Ag8Cu8Zn8V7IrSe32 (space group C2) | ML-r2SCAN+rVV10 | formation energy from the elements -0.50 eV per atom
La1 Sc2 Si4 (space group Immm) | ML-DFT (r2SCAN) | formation energy from the elements -0.75 eV per atom
Nb6 Ni3 O37 Sr9 V4 (space group P-3m1) | ML-r2SCAN+U | formation energy from the elements -2.89 eV per atom
Fe3 Lu2 O7 (space group Pnnm) | ML-DFT (r2SCAN) | formation energy from the elements -2.50 eV per atom
Cd3 H2 I12 Ru1 (space group P2/c) | ML-r2SCAN+rVV10 | formation energy from the elements -0.40 eV per atom
Ge3 O18 Pb1 W3 (space group P3) | ML-DFT (r2SCAN) | formation energy from the elements -1.82 eV per atom
O1 Rb3 Se2 (space group P-62m) | ML-r2SCAN+rVV10 | formation energy from the elements -1.22 eV per atom
Co1 Fe4 Pd1 W1 Zr1 (space group Cm) | ML-DFT-PBEsol | formation energy from the elements -0.09 eV per atom
Al4 Ca3 F34 Ge1 Sb4 (space group R3) | ML-r2SCAN+rVV10 | formation energy from the elements -3.31 eV per atom
As1 Li6 Pd5 (space group P-62m) | ML-DFT (r2SCAN) | formation energy from the elements -0.49 eV per atom
Sc2Ni3As2Ru3 (space group Fdd2) | ML-DFT (r2SCAN) | formation energy from the elements -0.53 eV per atom
ordered Hf0.5Zr1.5Rh (space group P4_2/m) | ML-DFT (r2SCAN) | formation energy from the elements -0.59 eV per atom